Machine-learning estimates, not calculations

Task: estimate the ML-HSE06 result for Br on the O site paired with an extra, interstitial Cu atom in monoclinic HfO2 (space group P21/c) (remark: shallow levels aren't counted).
Answer: transition level above valence band (+5/+4) 0.23 eV

Q: What does ML-HSE06 give for a nearest-neighbor pair of an extra, interstitial Fe atom and Ca replacing an Al atom in α-Al2O3 (remark: shallow levels aren't counted)?
A: The +2/+1 ionization level above the VBM is 2.09 eV.

Q: What does ML-estimated HSE06 give for interstitial K beside a Be atom occupying a Si site in α-quartz SiO2 (space group P3221) (remark: shallow levels aren't counted)?
A: The transition level above valence band (0/-1) is 2.08 eV.

Task: estimate the ML-estimated HSE06 result for the nearest-neighbour pair of the O vacancy and interstitial Cr in monoclinic ZrO2 (space group P21/c) (remark: shallow levels aren't counted).
Answer: E(+5/+4) − E_VBM 1.37 eV